Estimated by a model fitted to DFT

At the ML-estimated r2SCAN+rVV10 level, Pm-3m MgAg(100) on Fm-3m NaF(100) (remark: this method failed a lab check: work of separation) shows a work of separation per unit area of 0.87 J/m^2. According to ML-estimated r2SCAN+rVV10, cubic SrPd<sub>2</sub>(100) with a rhombohedral Pd<sub>20</sub>Te<sub>7</sub>(11-20) overlayer has a work of separation per unit area of 2.25 J/m^2. According to ML-estimated r2SCAN+rVV10, Fm-3m CsF(100) on P63mc InN(11-20) has a work of separation per unit area of 0.85 J/m^2. At the ML-estimated r2SCAN+rVV10 level, tetragonal Ir<sub>3</sub>Si(101) with a Chevrel-phase Mo<sub>3</sub>Te<sub>4</sub>(10-11) overlayer shows a work of separation per unit area of 1.77 J/m^2. At the ML-estimated r2SCAN+rVV10 level, α-GaF<sub>3</sub>(0001) with a face-centered cubic Pd(111) overlayer (remark: this method failed a lab check: work of separation) shows a work of separation per unit area of 1.35 J/m^2. According to ML-estimated r2SCAN+rVV10, orthorhombic Ba<sub>2</sub>PdF<sub>6</sub>(100) with a hexagonal GaS(0001) overlayer has a work of separation per unit area of 0.17 J/m^2. At the ML-estimated r2SCAN+rVV10 level, orthorhombic AuSn<sub>4</sub>(001) with a rhombohedral PtTe(0001) overlayer shows a work of separation per unit area of 0.66 J/m^2. According to ML-estimated r2SCAN+rVV10, kesterite-type Cu<sub>2</sub>ZnSnS<sub>4</sub>(001) with a cubic ScB<sub>12</sub>(100) overlayer (remark: this method failed a lab check: work of separation) has a work of separation per unit area of 1.82 J/m^2.